* BaMoO3 (P21/c), (111) surface plane, from the bulk band edges: ML-r²SCAN ionization potential 3.80 eV
* C20H26AlN4O12S2 (P-1): ML-r2SCAN+rVV10 shear modulus μ 8.6 GPa
* YScAs2 (I41/amd), (100) surface: an ML model of the study of adsorption in HSE06+D4 (starting from r2SCAN's structures) energy of adsorption of fluorine from D4-corrected HSE06 -0.83 eV
* Fe2W6O21 (P-1), (001) surface, from the bulk band edges: ML-r2SCAN+rVV10 ionization potential 8.77 eV
* BF3 (Ccce), (111) surface plane, from the bulk band edges: ML-HSE06 ionization potential 11.61 eV
* Cs2Zn2PdTe3 (P21/m): ML-r2SCAN+rVV10 bulk modulus K 24.1 GPa
* LiMg2AlS4 (P21/m), Al_i migration, ion charge: 1, path: the easiest: ML-r2SCAN on a learned potential's paths E_m 0.83 eV
* In (001)–1L-GeS interface: ML-r2SCAN+rVV10 unrelaxed work of adhesion 0.46 J/m^2
* Ba3Zr3O8 (Cmcm), neutral V_O center, O-rich: ML-r²SCAN E_form 6.57 eV
* Sc3La (Pm-3n), (310) surface plane: ML-r²SCAN E_vac − E_F 3.11 eV
* BaB2S4 (P21/c), B migration by the interstitial mechanism, charge: 3, path: the easiest: ML-HSE06 on a learned potential's paths E_m 0.73 eV
* Y4Zn6PtAu9 (Pmmm): ML-r²SCAN plasma energy 4.72 eV
* Y (0001) in contact with α-silicon nitride-structured Si3N4 (0001): ML-r2SCAN+rVV10 with HSE06 band edges E_c − E_F at the interface 3.36 eV
* TiNiCu (P4/nmm), (001) surface: an ML model of the study of adsorption in HSE06 (starting from r2SCAN's structures) hybrid-DFT (HSE06) adsorption energy for *O -1.39 eV
* amorphous AlScOxNy (Al:Sc = 66:34, O:N = 73:27): ML-r2SCAN with HSE06's shift (remark: a learned potential made the glass; this method failed a lab check) estimated Tauc gap 4.45 eV
* amorphous Nb0.96Te0.04O2.48: ML-r²SCAN (remark: a learned potential made the glass) ε(0) 24.9